Surrogate-model predictions

Fm-3m InTe(111) on R-3m KLaO2(0001) by ML-predicted r²SCAN+rVV10 (remark: this method failed a lab check: work of separation) → work of separation 0.42 J m-2
Ni(100) on top of CaCl2(100) by ML-predicted r²SCAN+rVV10 (remark: this method failed a lab check: work of separation) → work of separation 0.72 J m-2